Formula; Theory; Remark; Work of separation per unit area [J/m2]
P4/nmm BiOCl(001) on I41md NbAs(101), fit 3; ML-r2SCAN+rVV10; this method failed a lab check; 0.58
I-42d AgAlS2(101) on P6/mmm LaZn5(10-10); ML-r2SCAN+rVV10; this method failed a lab check; 1.74
film of V2AlC(10-10) on ZrSe3(001); ML-r2SCAN+rVV10; this method failed a lab check; 0.98
film of Ba2Nb5O9(001) on GaAs(110); ML-r2SCAN+rVV10; this method failed a lab check; 0.79
film of AlP(110) on TaN(10-11) [P-62m]; ML-r2SCAN+rVV10; this method failed a lab check; 1.88
film of V(100) on Rb2Te(111), fit 2; ML-r2SCAN+rVV10; this method failed a lab check; 0.49
Fm-3m NbN(100) on F-43m CdS(110); ML-r2SCAN+rVV10; this method failed a lab check; 0.95
film of Na2PtO2(001) on LaOF(101); ML-r2SCAN+rVV10; this method failed a lab check; 0.75
P63/mmc Cr2AlC(0001) on F-43m AlAs(111)A; ML-r2SCAN+rVV10; this method failed a lab check; 2.89
film of Pt(111) on AgAlO2(11-20); ML-r2SCAN+rVV10; this method failed a lab check; 1.70
film of Rh(100) on Hf2Si(001); ML-r2SCAN+rVV10; this method failed a lab check; 6.51
film of In2Ge2O7(010) on PbS(111); ML-r2SCAN+rVV10; this method failed a lab check; 0.94
film of PbSe(100) on PbF2(110); ML-r2SCAN+rVV10; this method failed a lab check; 0.43
P63/mmc Ti2AlC(0001) on Fm-3m Ba2MgWO6(110); ML-r2SCAN+rVV10; this method failed a lab check; 2.55
film of Ge2Sb2Te5(0001) on Li3N(10-10); ML-r2SCAN+rVV10; this method failed a lab check; 0.50
film of PrHg(110) on SrPd5(0001); ML-r2SCAN+rVV10; this method failed a lab check; 3.53